{"compound": "CoSn2 on Ge(110)", "method": "ML-r2SCAN with HSE06 band edges", "remark": "this method failed a lab check", "electron Schottky barrier [eV]": 0.6}
{"compound": "Ta3Pd/amorphous ZrO2 interface", "method": "ML-r²SCAN", "remark": "a learned potential made the glass", "unrelaxed work of separation [J/m²]": 3.2}